Machine-learning estimates, not calculations

Crystal & Method & Remark & Work of separation [J/m²] \\
\hline
hexagonal Hf (0001)/rutile IrO2 (100) & surrogate r2SCAN+rVV10 & - & 6.6 \\
tetragonal Bi2O2Te (103)/β-Mg2V2O7 (001) & surrogate r2SCAN+rVV10 & - & 0.7 \\
bcc Ta (100)/rhombohedral RbNdSe2 (10-14) & surrogate r2SCAN+rVV10 & this method failed a lab check: work of separation & 1.4 \\
cubic Ni3Ge (111)/hexagonal Ta5N6 (0001) & surrogate r2SCAN+rVV10 & - & 3.1 \\